Q: What does ML-r2SCAN give for Heusler Fe₂MnSi?
A: The α_V/3 at 300 K is 9 10⁻⁶/K.

Q: What does ML-r2SCAN+U give for Pb3CoSb2O9 (P63/mmc) (at 300 K)?
A: The phonon thermal conductivity of the isotopically pure crystal is 1.3 W/mK.

Q: What does an ML model of the study of adsorption in HSE06+D4 (starting from r2SCAN's structures) give for the (101) surface of Sc2N (P4/nmm)?
A: The adsorption energy ΔE_H calculated with HSE06+D4 is -1.5 eV.

Q: What does ML-r2SCAN give for glassy As₆₇Te₃₃ (remark: a learned potential made the glass)?
A: The static relative permittivity ε_r is 22.